Output of a DFT surrogate for known or invented materials:

ML-r2SCAN+rVV10 run on two-layer VOBr2 (remark: this method failed a lab check) finished: ideal work of separation = 0.24 J/m2
ML-r2SCAN+rVV10 run on two-layer HfS2 (remark: this method failed a lab check) finished: ideal work of separation = 0.27 J/m2
ML-r2SCAN+rVV10 run on two-layer InOI (remark: this method failed a lab check) finished: ideal work of separation = 0.23 J/m2
ML-r2SCAN+rVV10 run on two-layer Cl2SeS2 (remark: this method failed a lab check) finished: ideal work of separation = 0.22 J/m2